Machine-learning estimates, not calculations

Fm-3m Fe3Si(111) on Ccce AuSn4(001) / surrogate r²SCAN+rVV10 / work per unit area to separate the interface into two free surfaces 2.7 J/m²
P63/mmc Ru(0001) on P42/nmc HgI2(001) / surrogate r²SCAN+rVV10 (remark: this method failed a lab check: work of separation) / work per unit area to separate the interface into two free surfaces 1.4 J/m²
Pnma Pt₂Ge₃(100) on Pm3̄m HfRu(110) / surrogate r²SCAN+rVV10 / work per unit area to separate the interface into two free surfaces 3.6 J/m²
P4̄m2 InGaSb₂(100) [zincblende (110)] on Pm3̄m Sr₃BiN(100) / surrogate r²SCAN+rVV10 / work per unit area to separate the interface into two free surfaces 1 J/m²